Estimates from a network trained on simulations for materials that may not exist (not calculations).

Pb15SnO17 (lead tin oxide) (space group Pmm2) by ML-r²SCAN and r²SCAN+rVV10 → ionic permittivity 13.0
Ba2IrTaO6 (barium iridium tantalum oxide) (space group P3) by ML-r²SCAN → ionic permittivity 16.2